| formula | space group | case | theory | remark | result |
|---|---|---|---|---|---|
| LaGaO3/SrHfO3 heterostructure, pseudomorphic on NaNbO3(001) | - | - | an ML model of a dielectric-dependent hybrid + SOC | this method failed a lab check | CBO (SrHfO3 relative to LaGaO3) 0.19 eV |
| YPt2(111) [Fd-3m] on top of Ni3C(10-14) [R-3c] | - | - | ML-r²SCAN+rVV10 | this method failed a lab check | work of separation 3.92 J/m² |
| amorphous GaSiTeS (atomic ratio Ga:Si:Te:S = 8:6:69:17) | - | - | ML-r²SCAN+D3 | a learned potential made the glass | E_form -0.08 eV atom⁻¹ |
| MgZnS2 | P3m1, No. 156 | - | ML-HSE | - | high-frequency dielectric constant ε_∞ 4.45 |
| CaLuAgTe3 | R3m, No. 160 | - | ML-r²SCAN+rVV10 and PBEsol+U | - | high-frequency dielectric constant ε_∞ 8.9 |
| 3C-SiC(110)/VPd3 interface | - | - | ML-r²SCAN | - | interface energy E_int 1.47 J/m² |
| PbSnO3/SrTiO3 on PbHfO3(001) | - | - | an ML model of a dielectric-dependent hybrid + SOC | this method failed a lab check | VBO (PbSnO3 relative to SrTiO3) 0.15 eV |
| Cs2LiVO4 | P21/m, No. 11 | - | ML-r²SCAN | - | static dielectric constant 8.4 |
| TaNi3 (121) | Immm, No. 71 | - | ML-r²SCAN | - | work function Φ 4.84 eV |
| As2O5(100) [P212121]/SnO2(100) [P42/mnm], lattice match 3 | - | - | ML-r²SCAN+rVV10 with HSE06 band edges | - | VBO (As2O5 relative to SnO2) -0.38 eV |
| amorphous Mg–Ca–O (25.5 at.% Mg, 24.5 at.% Ca and 50 at.% O) | - | - | ML-r²SCAN+rVV10 | a learned potential made the glass | Young's modulus 89 GPa |
| P63/mmc YCuO2(11-20) on F-43m GaAs(100) | - | - | ML-r²SCAN+rVV10 with HSE06 band edges | - | VBO (YCuO2 relative to GaAs) -1.71 eV |
| BL CrO2F2 | - | - | ML-r²SCAN+rVV10 | this method failed a lab check | work of separation 0.248 J/m² |
| Ta2SiO7 | P1, No. 1 | - | ML-r²SCAN | - | average electron effective mass 1.12 m_0 |
| Mg3Sc2Zn6Ga8Cu2Au | P2/m, No. 10 | - | ML-r²SCAN | - | plasma frequency ω_p 4.76 eV |
| La2O3(01-11) [P-3m1]/WSe2(0001) [P63/mmc] | - | - | ML-r²SCAN+rVV10 with HSE06 band edges | - | VBO (La2O3 relative to WSe2) -1.15 eV |
| Sr2Pd5Au3 | R-3m | - | ML-r²SCAN | - | plasma frequency ω_p 3.20 eV |
| Er4CoIn | F-43m, No. 216 | - | ML-r²SCAN | - | plasma frequency ω_p 1.08 eV |
| Hf7SiN8 | Fm-3m, No. 225 | neutral N-site vacancy, N-rich | ML-r²SCAN | - | defect formation enthalpy ΔH_f 2.10 eV |
| CaCdTe2 | Pmn21, No. 31 | - | ML-r²SCAN+rVV10 | - | bulk elastic modulus 34.3 GPa |
| amorphous Si83P12Ti5 oxide | - | - | an ML model of a learned potential | - | density ρ 2.22 g/cm³ |
| ZnCoCrNbO6 | R3, No. 146 | - | ML-r²SCAN+rVV10 | - | shear modulus G 76 GPa |
| Ba3Al2ZnPd6 | Fd-3m, No. 227 | - | ML-r²SCAN | - | plasma frequency ω_p 3.11 eV |
| Sr4MnFe3O10 | P21/c | - | ML-r²SCAN+U | - | average electron effective mass 3.5 m_0 |
| Y2CuGaGe2 (010) | Pmm2, No. 25 | - | ML-r²SCAN | - | oxygen adsorption energy calculated with the r²SCAN functional -2.08 eV |
| Ca11GaSb9 | Iba2, No. 45 | - | ML-r²SCAN+rVV10 | - | hole eff. mass 0.46 m_0 |
| amorphous AgTeSe (atomic ratio Ag:Te:Se = 21:71:8) | - | - | ML-r²SCAN+rVV10 | a learned potential made the glass | E_form 0.07 eV atom⁻¹ |
| YSc5TeP4 | P4mm, No. 99 | - | ML-r²SCAN | - | shear modulus G 57 GPa |
| amorphous GaSiTe (atomic ratio Ga:Si:Te = 7:17:76) | - | - | ML-r²SCAN+D3 | a learned potential made the glass | E_form 0.00 eV atom⁻¹ |
| TiIr on Cd2SeTe(001) | - | - | ML-r²SCAN | - | interface energy E_int 0.57 J/m² |
| MnTaCrB glass (atomic ratio Mn:Ta:Cr:B = 65:13:6:16) | - | - | ML-r²SCAN | a learned potential made the glass | density ρ 8.17 g/cm³ |
| CsUHfTe5 (011) | Pmma, No. 51 | - | ML-r²SCAN+rVV10 | - | work function Φ 4.28 eV |